BaCa2As2 in R-3m, (0001) surface
functional: ML-r²SCAN+rVV10
ionization potential: 3.2 eV

Sb2SnSe7 in P21
functional: ML-DFT-r2SCAN
predicted band gap: 1.2 eV

Ga2Cu in Fm-3m, Ga/Cu site exchange, charge: 0
functional: ML-DFT-r2SCAN
total energy change on exchanging the positions of two nearby atoms: 1.1 eV

MgBeSe2 in I-42d, (102) surface
functional: ML-r²SCAN+rVV10
ionization potential: 6.3 eV

Hg2AgBSe4(110) in I-4
functional: ML-DFT-r2SCAN
surface formation energy: 0.2 J m⁻²

film of osmium(0001) on tungsten trioxide (001) (monoclinic tungsten trioxide structure)
functional: ML-r²SCAN+rVV10
remark: this method failed a lab check
W_sep: 0.9 J m⁻²

zirconia–Sc3Fe interface, interfacial oxygen 2 nm⁻²
functional: ML-DFT-r2SCAN
remark: a learned potential made the glass; this method failed a lab check
effective gate work function φ_m,eff: 3.5 eV

Ti2Mn2CdAs6O24 in P-1
functional: ML-DFT-r2SCAN
hole mass: 12 m0